Estimated by a model fitted to DFT

| formula | theory | remark | W$_{sep}$ [J m-2] |
|---|---|---|---|
| P63/mmc Pm(0001) on P63/mmc CuS(0001) | ML-predicted r²SCAN+rVV10 | - | 4.5 |
| tetragonal titanium trialuminide (112) on scheelite calcium tungstate (001) | ML-predicted r²SCAN+rVV10 | this method failed a lab check: work of separation | 1.3 |
| P3121 Se(10-10) on I-42d ZnSnP2(110) | ML-predicted r²SCAN+rVV10 | - | 0.4 |
| potassium chloride (001) covered by rhodium(001) | ML-predicted r²SCAN+rVV10 | this method failed a lab check: a work of adhesion's change between two substrates | 0.6 |
| C40 tantalum digermanide (0001) on hexagonal Hf$_{3}$Al$_{3}$C$_{5}$(0001) | ML-predicted r²SCAN+rVV10 | - | 2.9 |
| Pnma Ni2Si(100) on C2/m As2Te3(001) | ML-predicted r²SCAN+rVV10 | this method failed a lab check: work of separation | 1.9 |
| tetragonal Na$_{2}$HgO$_{2}$(001) on cubic beryllium selenide (100) | ML-predicted r²SCAN+rVV10 | - | 1.1 |
| Pm-3m MgAu(111) on Fd-3m Pd13Te3(111) | ML-predicted r²SCAN+rVV10 | - | 3.3 |
| Fd-3m LaPt2(100) on R-3m Bi(0001) | ML-predicted r²SCAN+rVV10 | - | 1.6 |
| N-terminated ditantalum nitride (11−21) covered by ruthenium(0001) | ML-predicted r²SCAN+rVV10 | this method has passed no lab check, and failed one on pairs that react | 3.7 |
| Pm-3m RuAl(100) on I4/m CsAgO(110) | ML-predicted r²SCAN+rVV10 | this method failed a lab check: work of separation | 1.3 |
| Pm-3m TmIn3(100) on Fm-3m BaS(100) | ML-predicted r²SCAN+rVV10 | this method failed a lab check: work of separation | 1.1 |
| rutile-structured titanium dioxide (101) covered by iron(110) | ML-predicted r²SCAN+rVV10 | this method failed a lab check: a work of adhesion's change between two substrates | 2 |
| hexagonal molybdenum monocarbide (11-20) on bcc lithium(100) | ML-predicted r²SCAN+rVV10 | - | 2.5 |
| fcc aluminum(110) on hexagonal zirconium(0001) | ML-predicted r²SCAN+rVV10 | - | 3.4 |
| C15 PrMg$_{2}$(100) on tetragonal AlInAs$_{2}$(100) [zincblende (110)] | ML-predicted r²SCAN+rVV10 | this method failed a lab check: work of separation | 2.1 |
| Pt(111) on MgSiN2(100) (β-NaFeO2 structure) | ML-predicted r²SCAN+rVV10 | this method failed its lab check | 2.5 |
| orthorhombic YGe(111) on cubic iridium(111) | ML-predicted r²SCAN+rVV10 | - | 3.8 |
| R-3m MoB2(10-11) on P63/mmc Ti2AlN(10-10) | ML-predicted r²SCAN+rVV10 | - | 3 |
| Fm-3m InTe(100) on P4/mmm NbRu(110) | ML-predicted r²SCAN+rVV10 | - | 2.2 |
| P3121 IrGe4(10-11) on Fm-3m HfN(100) | ML-predicted r²SCAN+rVV10 | - | 2.2 |
| P63mc BeO(0001)A on R-3m Sr3V2O8(0001) | ML-predicted r²SCAN+rVV10 | - | 2.3 |
| Pm-3m Sc3InN(110) on P63/mmc Ti2AlN(0001) | ML-predicted r²SCAN+rVV10 | - | 2.3 |
| P4132 Ta3Al2C(110) on Pm-3m Ni3Si(100) | ML-predicted r²SCAN+rVV10 | - | 5 |
| hexagonal tungsten carbide (10-10) on sillenite bismuth silicon oxide (110) | ML-predicted r²SCAN+rVV10 | this method failed a lab check: work of separation | 0.6 |
| cubic YPt$_{3}$(100) on cubic MgAu(100) | ML-predicted r²SCAN+rVV10 | - | 3.8 |
| orthorhombic SrSn(111) on rock-salt sodium iodide (100) | ML-predicted r²SCAN+rVV10 | this method failed a lab check: work of separation | 0.3 |
| anti-ThCr2Si2-type Gd$_{2}$BiO$_{2}$(001) on orthorhombic platinum monogermanide (001) | ML-predicted r²SCAN+rVV10 | - | 2.5 |
| C15 LuIr$_{2}$(111) on trigonal hafnium disulfide (0001) | ML-predicted r²SCAN+rVV10 | this method failed a lab check: work of separation | 1.7 |
| Pm-3n W(100) on Pnma Co2Si(100) | ML-predicted r²SCAN+rVV10 | - | 6 |
| β′-TaRu(110) on rhombohedral RbLaO$_{2}$(10-14) | ML-predicted r²SCAN+rVV10 | this method failed a lab check: work of separation | 1.4 |
| tetragonal trinickel phosphide (101) on cubic TmAu(111) | ML-predicted r²SCAN+rVV10 | - | 3.1 |